ML estimates for possibly hypothetical materials (not calculations).

ML-r2SCAN run on O9 Ru1 V3 (space group P-1, no. 2) finished: vibrational free energy F_vib at T = 100 K = 74.4 meV/atom
ML-r2SCAN+U run on Fe1 Na4 O6 Pt1 (space group C2, no. 5) finished: vibrational free energy F_vib at T = 100 K = 57.1 meV/atom
ML-r2SCAN run on Ba3ZnGe5O14 (space group P321) finished: vibrational free energy F_vib at T = 100 K = 64.0 meV/atom
ML-r2SCAN run on Ru1 Si2 Y1 (space group Cmcm, no. 63) finished: vibrational free energy F_vib at T = 100 K = 38.5 meV/atom
ML-r2SCAN+U run on NiLu2GeO6 (space group R3) finished: vibrational free energy F_vib at T = 100 K = 62.9 meV/atom
ML-r2SCAN+U run on Li6 Mn2 O7 (space group C2/c, no. 15) finished: vibrational free energy F_vib at T = 100 K = 78.8 meV/atom
ML-r2SCAN+rVV10 run on Bi2 K3 Nb6 Pd3 S25 (space group Pm-3, no. 200) finished: vibrational free energy F_vib at T = 100 K = 35.4 meV/atom
ML-r2SCAN run on KCdVO4 (space group Cmcm) finished: vibrational free energy F_vib at T = 100 K = 57.7 meV/atom
ML-r2SCAN run on Cs3In2P3O15 (space group P4/mbm) finished: vibrational free energy F_vib at T = 100 K = 72.6 meV/atom
ML-r2SCAN+U run on As4 Fe1 Se7 (space group P21/m, no. 11) finished: vibrational free energy F_vib at T = 100 K = 18.8 meV/atom
ML-r2SCAN run on Pt7Ga9 (space group Pm) finished: vibrational free energy F_vib at T = 100 K = 18.9 meV/atom
ML-r2SCAN run on Bi1 O9 Ta3 (space group Pnma, no. 62) finished: vibrational free energy F_vib at T = 100 K = 63.7 meV/atom